Machine-learning estimates, not calculations

Formula	Method	Remark	Result
orthorhombic TiGe2 (010) on tetragonal Pd4Se (100)	ML-estimated r2SCAN+rVV10	-	work per unit area to separate the interface into two free surfaces 3.46 J m-2
orthorhombic Ga (001) on rhombohedral Sb2Te3 (0001)	ML-estimated r2SCAN+rVV10	this method failed a lab check: work of separation	work per unit area to separate the interface into two free surfaces 0.6 J m-2
Sr(001) on Al-ended V2AlC(0001) (211 MAX structure)	ML-estimated r2SCAN+rVV10	this method has passed no lab check, and failed one on pairs that react	reversible work per unit area to separate the interface into two free surfaces 1.41 J m-2
hexagonal Mg (0001) on rhombohedral TlBiTe2 (0001)	ML-estimated r2SCAN+rVV10	this method failed a lab check: work of separation	work per unit area to separate the interface into two free surfaces 0.4 J m-2
tetragonal MnGa (001) on tetragonal TiAl3 (101)	ML-estimated r2SCAN+rVV10	-	work per unit area to separate the interface into two free surfaces 3.49 J m-2
orthorhombic PtGe (011) on rhombohedral PdCoO2 (0001)	ML-estimated r2SCAN+rVV10	-	work per unit area to separate the interface into two free surfaces 3.62 J m-2
cubic YH2 (110) on orthorhombic AlGaN2 (100) [wurtzite (11-20)]	ML-estimated r2SCAN+rVV10	this method failed a lab check: work of separation	work per unit area to separate the interface into two free surfaces 1.7 J m-2
P63/mmc Re(10-10) on P63/mmc PtSb(10-11)	ML-estimated r2SCAN+rVV10	-	work per unit area to separate the interface into two free surfaces 3.19 J m-2
tetragonal Zr3GeO8 (101) on cubic CuBr (110)	ML-estimated r2SCAN+rVV10	-	work per unit area to separate the interface into two free surfaces 0.88 J m-2
cubic Li3Sb (110) on orthorhombic Ca3SiO (100)	ML-estimated r2SCAN+rVV10	-	work per unit area to separate the interface into two free surfaces 0.86 J m-2
Fm-3m Al(100) on P42/mnm IrO2(101)	ML-estimated r2SCAN+rVV10	-	work per unit area to separate the interface into two free surfaces 4.5 J m-2
tetragonal WSi2 (110) on trigonal Pd3P2S8 (0001)	ML-estimated r2SCAN+rVV10	this method failed a lab check: work of separation	work per unit area to separate the interface into two free surfaces 0.63 J m-2